Machine-learning estimates, not calculations

Task: estimate the ML-r²SCAN+rVV10 result for a ZnTe (111)B/InP (111)B stack.
Answer: work of separation W_sep 0.84 J/m2

Q: What does ML-r²SCAN+rVV10 give for a Bi (0001)/TiNb₃O₆ (101̄1) stack (remark: this method failed a lab check: work of separation)?
A: The work of separation W_sep is 0.47 J/m2.

Q: What does ML-r²SCAN+rVV10 give for a TiH₂ (112)/WN (101̄0) stack?
A: The work of separation W_sep is 2.63 J/m2.

Task: estimate the ML-r²SCAN+rVV10 result for a LaRh₂ (111)/HfRu (111) stack.
Answer: work of separation W_sep 3.39 J/m2